Estimates from a network trained on simulations (not first-principles results)

compound, space group, case, functional, remark, result
tetragonal Ta2BaTl2O7, I4/mmm, -, ML-r2SCAN, -, me* 0.5 m_e
film of bismuth on AlGaAs2(110), -, -, ML-r2SCAN, -, interfacial energy 0.7 J/m^2
tetragonal Cd3Ca4Sb, I4/mmm, (100)-oriented surface, ML-RPBE, -, ΔE_N (RPBE) -0.3 eV
kosnarite (KZP), -, -, ML-r2SCAN, -, ε(0) 10
Sr2MnSiO6, Fm-3m, -, ML-r²SCAN+rVV10, -, shear elastic modulus 150 GPa
"sodium niobate/calcium hafnate heterojunction, (001) orientation, at the in-plane lattice constant of LaScO3", -, -, an ML model of a dielectric-dependent hybrid + spin-orbit coupling, this method failed a lab check, conduction band offset (CaHfO3 relative to NaNbO3) 3.0 eV
a-SiO2-Nb2O5 (molar ratio 71:29), -, -, ML-r2SCAN, a learned potential made the glass, static relative permittivity 9
trigonal Y3N2S, P-3m1, -, ML-PBEsol, -, K0 141 GPa
KZn2Mg2V3O12, C2/c, -, ML-r²SCAN+U, -, formation energy -2.5 eV atom⁻¹
Ti3GeO8, C222, -, ML-HSE06, -, predicted bandgap energy 3.9 eV
ZrIr2 on ZnTe(001), -, -, ML-r2SCAN, -, interfacial energy 0.9 J/m^2
monoclinic Ru2Rb3KCl8F4, C2/m, -, ML-r²SCAN and r²SCAN+rVV10, -, ε(0) 5.9
hexagonal ZnPdU, P-62m, (11-21)-oriented surface, ML-RPBE, -, ΔE_N (RPBE) -1.7 eV
GaP/In0.4375Ga0.5625As on GaP(001), -, -, ML-HSE06 + spin-orbit coupling, this method failed a lab check, valence band offset (GaP relative to In0.4375Ga0.5625As) -0.9 eV
DyVSb, P-43m, -, ML-r2SCAN, -, shear elastic modulus 47 GPa
monoclinic Ca4LiAgSb2O2, P2/m, -, "ML-HSE06 with spin-orbit coupling where it matters, over all directions", -, me* 0.3 m_e
a-Hf0.7Lu0.3O1.85 on a gallium nitride substrate, -, -, ML-r²SCAN with hybrid band edges, a learned potential made the glass; this method failed a lab check, conduction band offset (Hf0.7Lu0.3O1.85 relative to GaN) 1.8 eV
orthorhombic Sr6AuZr2N7, P2_12_12, -, ML-HSE06, -, predicted bandgap energy 2.2 eV
rhombohedral Y6Si3N10, R-3c, "S replacing N (SN), in the growth that favours it most", ML-r²SCAN with HSE06 band edges, further charges may be stable, E_form (EF at midgap) 1.6 eV
orthorhombic TaSc2P, Cmcm, -, ML-r2SCAN, -, formation energy -0.8 eV atom⁻¹
Y2Hf2O5Se2, I4/mmm, Sc on Hf's site, ML-DD-RSH-CAM, further charges may be stable, charge-state transition level (1+/0) referenced to the VBM 0.0 eV
orthorhombic AlZn2PTe2, Cmc2_1, -, "ML-HSE06, on the structure from r²SCANh", -, ε∞ (HSE06) 7.6
monolayer MoSe2 on In(001), -, -, ML-r²SCAN+rVV10, -, rigid work of separation 0.4 J/m^2
TlCdVO4, P21, -, ML-r2SCAN, -, ε(0) 17